README: all listed values are machine-learned estimates of what the stated method would give and should not be cited as calculations or measurements. Some random noise has been added.

As for the C-on-Si substitution at the interface of Lu on SiGe(001) (remark: an idealized interface), the segregation energy (best interface site versus semiconductor bulk, negative values favour pile-up) with ML-predicted r2SCAN comes out at about -1.57 eV.
We report the ML-predicted r2SCAN solute segregation energy (energy with the dopant at its preferred interface site less that with it in the semiconductor) for the Ti interstitial at the PdCu3 (relaxed from COD 5910109)/Si(110) interface (remark: an idealized interface) as about -2.64 eV.
Result for a single S atom replacing Si at the ZrGe/Si(111) interface (remark: an idealized interface), ML-predicted r2SCAN level, interfacial dopant segregation energy: -2.5 eV.
Based on ML-predicted r2SCAN, the segregation energy (best interface site versus semiconductor bulk, negative values favour pile-up) for Ge substituting for Si at the Ru/Si(110) interface (remark: an idealized interface) is estimated at -0.3 eV.
Within the ML-predicted r2SCAN approximation, the segregation energy (minimum dopant energy over interface sites minus its energy within the semiconductor) for Sn on a host lattice site at the plane of contact between V3B2 and Si(111) (remark: an idealized interface) takes the value -0.5 eV.
The ML-predicted r2SCAN dopant segregation energy (positive if the dopant prefers the semiconductor interior to every interface site) for an extra Co atom between lattice sites at the HfSi (FeB type)/SiGe(110) interface (remark: an idealized interface) is -2.9 eV.
The solute segregation energy (energy with the dopant at its preferred interface site less that with it in the semiconductor) that ML-predicted r2SCAN assigns to the EuSi2/Si(001) interface with an interstitial Pd atom (remark: an idealized interface) is about -2.6 eV.
